At the ML-DFT (r2SCAN) level, La4Si4O13 (P-1) shows an estimated band gap of 4.4 eV. According to ML-G0W0 with spin-orbit coupling, KSr4As3 (P4/mmm) has an estimated band gap of 1.7 eV. At the ML-HSE06 on a learned potential's paths level, migration of the calcium vacancy in calcium fluoride (P-1) (ion charge: 2, path: the easiest) shows a migration barrier of 1.5 eV. According to ML-r2SCAN+rVV10, BeAl2O4(101) with a Zn(0001) overlayer (remark: this method failed a lab check) has a work of separation of 0.8 J/m².